Compound	Space group	Functional	E_coh per atom [eV per atom]
CuNbIr14	P1	ML-DFT-r2SCAN	7.02
Ru2TiNb	Fm-3m	ML-DFT-r2SCAN	6.56
CdO10	I4cm	ML-r²SCAN+rVV10	2.96
Zn2Pu2O7	C2/m	ML-DFT-r2SCAN	5.13
La2SrTe4	P-3m1	ML-DFT-r2SCAN	4.48
TcTl2Br4I2	C2/m	ML-r²SCAN+rVV10	2.91
WTeSe	Pnnm	ML-r²SCAN+rVV10	4.89
Ga3ZrH4F8	Fdd2	ML-DFT-r2SCAN	3.98
YbSrRb2As2	P-4m2	ML-r²SCAN+rVV10	2.99
PdIrMg4Ge2	P-6m2	ML-DFT-r2SCAN	3.74
AgCuCsClO4	Cmcm	ML-DFT-r2SCAN	3.24
Al2GaSb3	Imm2	ML-DFT-r2SCAN	3.20
Bi3AlCs2	R3m	ML-r²SCAN+rVV10	2.47
Sc3RhAl8	R3m	ML-DFT-r2SCAN	4.42
Au2Ga2SiO4	I4mm	ML-DFT-r2SCAN	4.81
Bi2SbSe	R-3m	ML-r²SCAN+rVV10	2.72